ML-DFT (r2SCAN) predicts that Se₃₉As₂₇W₂₅S₉ glass (remark: a learned potential made the glass) has a static dielectric constant of 13.
ML-DFT (r2SCAN) predicts that amorphous Zn75Ga13Sn12 oxide (remark: a learned potential made the glass) has a static dielectric constant of 13.
ML-DFT (r2SCAN) predicts that Sb₅₆S₄₄ glass (remark: a learned potential made the glass) has a static dielectric constant of 27.
ML-DFT (r2SCAN) predicts that Se₅₄Ga₂₉Sb₁₇ glass (remark: a learned potential made the glass) has a static dielectric constant of 17.
ML-DFT (r2SCAN) predicts that amorphous Si50Co31Al19 oxide (remark: a learned potential made the glass) has a static dielectric constant of 6.1.
ML-DFT (r2SCAN) gives Mg₀.₅₂Si₀.₄₈O₀.₅₂N₀.₆₄ glass (remark: a learned potential made the glass) a static dielectric constant of 10.
ML-DFT (r2SCAN) predicts that amorphous Si63Mg25Al12 oxide (remark: a learned potential made the glass) has a static dielectric constant of 5.7.
ML-DFT (r2SCAN) gives amorphous Ge45As55 (remark: a learned potential made the glass) a static dielectric constant of 20.